Estimates for ideal, clean interfaces

ML-predicted r2SCAN+rVV10 predicts that Im-3m Na(100) on Pm-3m RuAl(110) has a work of separation (WoS) of 1.4 J/m². ML-predicted r2SCAN+rVV10 gives NbRu(111) on top of tetragonal PbTiO3(210) (remark: this method failed a lab check: work of separation) a work of separation (WoS) of 2.4 J/m². ML-predicted r2SCAN+rVV10 gives Fm-3m Pt(111) on Pm-3m ScAl3(111) a work of separation (WoS) of 4.7 J/m². ML-predicted r2SCAN+rVV10 gives Pm-3m FeNi3(110) on P4/mbm Nb3B2(100) a work of separation (WoS) of 4.4 J/m². ML-predicted r2SCAN+rVV10 gives P63/mmc Be(10-11) on F-43m InP(110) (remark: this method failed a lab check: work of separation) a work of separation (WoS) of 1.7 J/m². ML-predicted r2SCAN+rVV10 predicts that In(001) on top of TaTe4(110) has a work of separation (WoS) of 0.6 J/m². ML-predicted r2SCAN+rVV10 gives CuInS2(103) on top of Ca3V2O8(11-2) a work of separation (WoS) of 1.2 J/m². ML-predicted r2SCAN+rVV10 predicts that ScB2(0001) on top of BaZnF4(010) (remark: this method failed a lab check: work of separation) has a work of separation (WoS) of 0.7 J/m². ML-predicted r2SCAN+rVV10 gives Pm-3m YPd3(111) on Fm-3m Na2Se(111) (remark: this method failed a lab check: work of separation) a work of separation (WoS) of 0.7 J/m². ML-predicted r2SCAN+rVV10 gives Al(111) on top of InF3(10-14) (remark: this method failed a lab check: work of separation) a work of separation (WoS) of 1.6 J/m². ML-predicted r2SCAN+rVV10 gives NiSb2(101) on top of RbIO3(11-20) (remark: this method failed a lab check: work of separation) a work of separation (WoS) of 0.4 J/m². ML-predicted r2SCAN+rVV10 gives Ir3Si(101) on top of PtS(112) (remark: this method failed a lab check: work of separation) a work of separation (WoS) of 2.7 J/m².